Surrogate-model predictions

Tc(10$\bar{1}$1) [P6$_{3}$/mmc] on CoPt(101) [P4/mmm] by ML-r2SCAN+rVV10 => work of separation 4.8 J m⁻²
Pbcn AlTaO4(010) on Fm-3m PbTe(110) by ML-r2SCAN+rVV10 => work of separation 0.5 J m⁻²
Fm-3m CoSi2(110) on Pm-3m Ti3AlC(100) by ML-r2SCAN+rVV10 => work of separation 3.6 J m⁻²
C2/m CuAl(001) on Pnma SnSe(100) by ML-r2SCAN+rVV10 (remark: this method failed a lab check: work of separation) => work of separation 1.1 J m⁻²
Cs$_{2}$Se$_{3}$(010) [Cmc2$_{1}$] on SrTiO$_{3}$(100) [Pm$\bar{3}$m] by ML-r2SCAN+rVV10 => work of separation 0.6 J m⁻²
HfN(100) [Fm$\bar{3}$m] on BaNbO$_{3}$(110) [Pm$\bar{3}$m] by ML-r2SCAN+rVV10 => work of separation 1.6 J m⁻²
LaH$_{2}$(111) [Fm$\bar{3}$m] on Ti$_{2}$GaN(0001) [P6$_{3}$/mmc] by ML-r2SCAN+rVV10 => work of separation 2.2 J m⁻²
Fm-3m PbS(100) on R3c BiAlO3(11-20) by ML-r2SCAN+rVV10 => work of separation 0.7 J m⁻²